silicon strontium oxynitride glass (Sr/(Si+Sr) = 0.08, N/(N+O) = 0.11) by ML-r²SCAN (remark: a learned potential made the glass) → formation energy -2.69 eV atom⁻¹